ML-DFT (r2SCAN) predicts that a (011)-oriented surface of Sr2LuIrO6 (space group P2_1/c) has a surface energy per unit area of 1.45 J m⁻².